cubic Ba2CuTaO6 in Fm-3m, no. 225 | ML-r2SCAN | maximum phonon gap: 74 cm^-1
Sn3AgBiO6 in R-3c, at 300 K | ML-r2SCAN | heat capacity at constant volume (Cv): 2.15 MJ/(m³ K)